Estimates from a network trained on simulations for known or invented materials (not calculations)

Compound & Symmetry & Case & Theory & Remark & Result \\
\hline
InP/In0.3125Al0.625Ga0.0625As on Ge(110) & - & - & ML-HSE06 + SOC & this method failed a lab check & valence-band offset (InP minus In₀.₃₁₂₅Al₀.₆₂₅Ga₀.₀₆₂₅As) -0.07 eV \\
CaTiO3/CaSn0.5Ge0.5O3 on LaAl0.5Ga0.5O3(001) & - & - & an ML model of a dielectric-dependent hybrid + SOC & this method failed a lab check & valence-band offset (CaTiO₃ minus CaSn₀.₅Ge₀.₅O₃) 0.72 eV \\
InTa₅S₂(001) & Immm & - & ML-r²SCAN & - & E_surf 0.63 J/m² \\
Mn₃Cu₂O₈ & C2 & - & ML-HSE & - & predicted VBM–CBM gap 2.48 eV \\
Zn solute in hcp Co at 600 K & - & - & ML-r²SCAN & - & ΔG_seg (bulk → GB) -0.13 eV \\
Fe2Co2F11 & I4/mmm & - & ML-r2SCAN+U and HSE06 & - & total (electronic + ionic) dielectric constant 8.6 \\
CH₇F₅N₆O₂S & P1̄ & - & ML-r2SCAN+rVV10 & - & predicted VBM–CBM gap 4.17 eV \\
RhHfLuSi₃ & R3m & - & ML-r²SCAN & - & modulus of elasticity in shear 81 GPa \\
KTa₀.₂₅Sb₀.₇₅O₃/Ba₀.₅Sr₀.₅TiO₃ heterostructure on Sr₀.₅Ca₀.₅GeO₃(001) & - & - & an ML model of a dielectric-dependent hybrid + SOC & this method failed a lab check & valence-band offset (KTa₀.₂₅Sb₀.₇₅O₃ minus Ba₀.₅Sr₀.₅TiO₃) -1.10 eV \\
Be5Au on CdSe(0001) & - & - & ML-r²SCAN & - & specific interface energy γ_i 0.36 J/m² \\
MoCr4Pt & F-43m & - & ML-r²SCAN & - & ħω_p 3.67 eV \\
VCaO₃ & C222₁ & - & ML-HSE & - & predicted VBM–CBM gap 1.86 eV \\
Bi4Ge3O12 & I-43d & Cu on Ge's site, in the growth that favours it most & ML-r2SCAN with HSE06 band edges & further charges may be stable & defect formation energy E^f for a mid-gap Fermi level 0.79 eV \\
Mn₁₄Ba₁₁N₂₂ & Pmma & - & ML-r²SCAN & - & bulk modulus B 88 GPa \\
CrLi₂O₃ & Fddd & - & ML-r2SCAN+U & without LO-TO splitting & top zone-centre optical mode 698 1/cm \\
Sn(100)/Y₂SiO₅(1̄11) interface & - & - & ML-r2SCAN+rVV10 & this method failed a lab check & W_sep 0.66 J/m² \\
CdCeNaCsTe₄ & Cmm2 & - & ML-r2SCAN+rVV10 & - & m_h 1.44 m_0 \\
monolayer PtS2 on Mo(100) & - & - & ML-r2SCAN+rVV10 & - & work of separation without relaxation 4.59 J/m² \\
In₅Ta₆ & C2/c & - & ML-r²SCAN & - & predicted VBM–CBM gap 0.00 eV \\
BAs(110)–ScGe interface & - & - & ML-r²SCAN & - & specific interface energy γ_i 0.08 J/m² \\
ε-GaSe(0001) with a TiW(110) [bcc (110)] overlayer, coincidence cell 2 & - & - & ML-r2SCAN+rVV10 & this method failed a lab check & W_sep 1.46 J/m² \\
C₂₄H₂₀BCs & I4̄2m & - & ML-r2SCAN+rVV10 & - & electron band mass 3.5 m_0 \\
InPdRh₂(111) & P4/mmm & - & ML-RPBE & - & H adsorption energy (RPBE) -0.52 eV \\
USr₂Li₃S₆ & C2/m & - & ML-HSE & - & predicted VBM–CBM gap 2.82 eV \\
Ba impurity in W at T = 600 K & - & - & ML-r²SCAN & - & ΔG_seg (bulk → GB) -3.08 eV \\
SrO & Fm-3m & La on Sr's site & ML-r2SCAN with HSE06 band edges & further charges may be stable & charge-state transition level (+1/0) referenced to the VBM 4.79 eV \\
Ba5Al3Hg3Pt5Au2 & P-6m2 & - & ML-r²SCAN & - & intrinsic resistivity at 300 K 44.7 micro-ohm cm \\
RbCeS2 & R-3m & - & ML-r2SCAN+rVV10 & - & m_h 46 m_0 \\
BiTaO4 & P21 & (100) surface & ML-r²SCAN & - & E_vac − E_VBM 6.63 eV \\
CdCO₃·H₂O & C2/c & - & ML-HSE & - & electronic contribution to the dielectric constant 2.64 \\
HfCuCsS₃ & Pnma & - & ML-HSE & - & predicted VBM–CBM gap 1.54 eV \\
Zr15Sc2B3N7 & Cm & - & ML-r²SCAN & - & modulus of elasticity in shear 91 GPa \\